ML estimates for possibly hypothetical materials

## hexagonal SrNb$_{10}$SiO$_{19}$ in P6$_3$, hexagonal
ML-r2SCAN shifted to the HSE06 gap results
threshold energy for direct absorption of 1 per micrometer: 1.3 eV

## Cs2CaThS4 in P2/m
ML-r2SCAN+rVV10 shifted to the HSE06 gap results
threshold energy for direct absorption of 1 per micrometer: 3.6 eV